| crystal | symmetry | functional | bulk modulus B [GPa] |
|---|---|---|---|
| Ag3Sn4 | R-3m | ML-r2SCAN+rVV10 | 70 |
| AlGa2As3S9 | C2/m, no. 12 | ML-r2SCAN+rVV10 | 24.4 |
| MgZn8Cu2Au | F-43m, no. 216 | ML-r²SCAN | 105 |
| MgPd2Tl | P3m1, no. 156 | ML-r²SCAN | 97 |